Machine-learning estimates, not calculations

When cubic Ir(110) on top of monoclinic LaVO4(010) is calculated with ML-estimated r2SCAN+rVV10 (remark: this method failed a lab check: work of separation), the work of separation is 1.2 J/m².

When monoclinic Nb6C5(110) on top of bcc Mo(100) is calculated with ML-estimated r2SCAN+rVV10, the work of separation is 4.3 J/m².

When L12 ThRh3(111) on top of cubic YB6(111) is calculated with ML-estimated r2SCAN+rVV10, the work of separation is 4.5 J/m².

We ran ML-estimated r2SCAN+rVV10 on hexagonal Ta4AlC3(0001) on top of orthorhombic Rh2O3(001) (remark: this method failed a lab check: work of separation) and found that its work of separation is 5 J/m².

We ran ML-estimated r2SCAN+rVV10 on P4/nmm PbBrF(001) on Pn-3m Cu2O(110) and found that its work of separation is 0.6 J/m².

When trigonal Ag2F(10-10) on top of cubic Li2S(110) is calculated with ML-estimated r2SCAN+rVV10 (remark: this method failed a lab check: work of separation), the work of separation is 1.4 J/m².

We ran ML-estimated r2SCAN+rVV10 on Fm-3m Pd(100) on P42/nmc ZrO2(001) (remark: this method failed a lab check: work of separation) and found that its work of separation is 1.3 J/m².

When cubic PtAl(110) on top of hexagonal NiSb(0001) is calculated with ML-estimated r2SCAN+rVV10, the work of separation is 3.1 J/m².

When cubic SrHg(110) on top of bcc Mo(110) is calculated with ML-estimated r2SCAN+rVV10, the work of separation is 2.3 J/m².

When C15 HfMo2(111) on top of monoclinic ZnSiO3(100) is calculated with ML-estimated r2SCAN+rVV10 (remark: this method failed a lab check: work of separation), the work of separation is 3.5 J/m².

When α-V2C(110) on top of tetragonal Nb5Te4(110) is calculated with ML-estimated r2SCAN+rVV10, the work of separation is 2.4 J/m².

We ran ML-estimated r2SCAN+rVV10 on tetragonal Ta2B(101) on top of α-Pt2Si(101) and found that its work of separation is 4 J/m².

When cubic YH2(111) on top of trigonal CaIr2P2(10-10) is calculated with ML-estimated r2SCAN+rVV10 (remark: this method failed a lab check: work of separation), the work of separation is 1.6 J/m².

We ran ML-estimated r2SCAN+rVV10 on cubic TiRu(100) on top of C49 ZrSi2(010) and found that its work of separation is 5.1 J/m².

When hexagonal TiB2(10-11) on top of rhombohedral SrSn2As2(0001) is calculated with ML-estimated r2SCAN+rVV10, the work of separation is 1.1 J/m².

When D03 Fe3Si(100) on top of tetragonal AlInAs2(100) [zincblende (110)] is calculated with ML-estimated r2SCAN+rVV10 (remark: this method failed a lab check: work of separation), the work of separation is 2.4 J/m².